Machine-learning estimates, not calculations

{"formula": "4H-SiC", "case": "complex of a Cu_i interstitial and a nickel atom at an interstitial site", "xc": "ML-HSE06", "binding energy (Fermi level at the conduction band's bottom) [eV]": 0.59}
{"formula": "GeO2", "sg": "P3121", "case": "interstitial Cr diffusion, α-quartz, charge +4", "xc": "estimated r2SCAN", "migration enthalpy [eV]": 1.04}
{"formula": "wurtzite AlN", "sg": "P63mc", "case": "interstitial H next to interstitial N", "xc": "surrogate HSE06", "pair binding energy (H_i(+1) + N_i(0) → H_i–N_i(+1)) [eV]": 1.19}
{"formula": "m-ZrO2", "case": "vacancy of Zr next to interstitial F", "xc": "ML-predicted HSE06", "binding energy in the neutral charge state [eV]": 0.59}
{"formula": "Si2N2O", "sg": "Cmc2_1, No. 36", "case": "interstitial vanadium diffusion, orthorhombic, singly positive", "xc": "estimated DFT (r2SCAN)", "migration barrier [eV]": 0.58}
{"formula": "monoclinic HfO2", "case": "Te_O-H_i pair", "xc": "ML-HSE06", "remark": "shallow levels aren't counted", "transition level above valence band (+7/+5) [eV]": 0.68}
{"formula": "hexagonal La2O3", "case": "As on O's site next to Ca on La's site", "xc": "estimated HSE06", "association energy for As_O(+5) + Ca_La(-1) → As_O–Ca_La(+4) [eV]": 1.65}
{"formula": "cubic BAs", "sg": "F-43m", "case": "Mn_B-C_i pair", "xc": "ML-predicted HSE06", "reaction energy gain for Mn_B(0) + C_i(+2) → Mn_B–C_i(+2) [eV]": 0.59}
{"formula": "InGaZnO4", "sg": "P2/m", "case": "As_Zn-Sr_In pair, an ordered alloy", "xc": "ML-estimated HSE06", "binding energy (positive if they attract) (As_Zn(+2) + Sr_In(-1) → As_Zn–Sr_In(+1)) [eV]": 0.75}
{"formula": "corundum (Al2O3)", "case": "Mn substituting for Al paired with Fe at a site normally held by Al at nearest-neighbour distance", "xc": "ML-estimated HSE06", "remark": "shallow levels aren't counted", "location of ε(-1/-2) above the valence band edge [eV]": 4.88}
{"formula": "diamond", "case": "V_C-Co_i complex", "xc": "ML-estimated HSE06", "binding energy associated with v_C(0) + Co_i(+1) → v_C–Co_i(+1) [eV]": 3.79}
{"formula": "bixbyite In2O3", "case": "+1 state of diffusing P interstitials", "xc": "ML-estimated r2SCAN", "hopping barrier for long-range diffusion [eV]": 1.68}